Calculated results with some random noise added

approximate hybrid DFT (HSE06) gives a vacancy of Ca next to a vacancy of F in CaF2 [Fm-3m] (remark: the host may rearrange around v_Ca(0)) a pairing energy for neutral pair from neutral constituents (energy cost of separating the pair) of 6.83 eV.
approximate hybrid DFT (HSE06) predicts that a pair made of substitutional silver on the zinc site and the lithium interstitial in zinc(II) oxide (ZnO) has an E(+/0) - E_VBM of 0.42 eV.
approximate hybrid DFT (HSE06) predicts that Ga on Si's site next to In on Si's site in diamond cubic Si [Fd-3m] has an E_CBM - E(−/2−) of 0.02 eV.
approximate hybrid DFT (HSE06) gives Al on Si's site next to interstitial F in α-quartz SiO2 [P3221] (remark: Al_Si–F_i can rearrange into a lower defect; F_i can rearrange into a lower defect) a pairing energy for Fermi level at the conduction band minimum (energy cost of separating the pair) of -0.81 eV.